Estimates from a network trained on simulations for materials that may not exist (not simulated directly)

BaYTe4 [No. 125]; ML-HSE; predicted band gap 0.00 eV
TlHgF5 [No. 15]; ML-HSE; predicted band gap 2.74 eV